Os(0001) coating on Hf-terminated SrHfO3(010) by ML-r²SCAN+rVV10 with HSE06 band edges -> electron barrier 2.7 eV
film of TiSi on SiGe(110) by ML-r2SCAN -> interface energy 1.4 J/m²
BaZnSi3Ge2C4 (Imm2) by ML-r2SCAN -> mean electron mass 0.4 m_e
Fm-3m SrSe(100) on P41212 TeO2(101) by ML-r²SCAN+rVV10 with HSE06 band edges -> valence offset (film less substrate) 1.9 eV